Surrogate-model predictions

According to ML-r2SCAN, interstitial Co diffusion in anatase titanium dioxide (singly positive) has a migration barrier of 0.86 eV.